Approximate values from a learned model for known or invented materials.

1. amorphous La0.54Hf0.46O1.35N0.26: ML-r2SCAN with HSE06's shift (remark: a learned potential made the glass; this method failed a lab check) estimated band gap energy by the Tauc method 3.83 eV
2. hexagonal GaN (11-20) on a rhombohedral RbHoO2 (10-14) substrate, fit 3: ML-r2SCAN+rVV10 with HSE06 band edges (remark: 4f levels left out) VBO (film − the substrate) 1.23 eV
3. amorphous Sn48Zn42Ga10 oxide: ML-r2SCAN (remark: a learned potential made the glass) total dielectric constant (electronic + ionic) 14.3
4. (11-22)-oriented trigonal Cr1 K1 O6 Se2 surface (space group P3, no. 143): ML-r2SCAN+U surface energy 0.55 J m⁻²
5. cubic Sn (tin) (space group Fd-3m, no. 227), dilute V impurity: ML-r2SCAN solution energy referenced to the solute's elemental chemical potential 1.76 eV
6. amorphous Ca62Zr23Mg15 (at.%): ML-r2SCAN (remark: a learned potential made the glass) mass density (ρ) 2.32 g/cm^3
7. PdCu3 on GaAs(001): ML-r2SCAN with HSE06 band edges (remark: this method failed a lab check) Φ_Bn 0.69 eV
8. tetragonal C1 Fe2 Na3 O7 Zn6 (space group P4/mmm, no. 123): ML-r2SCAN estimated E_gap 0.00 eV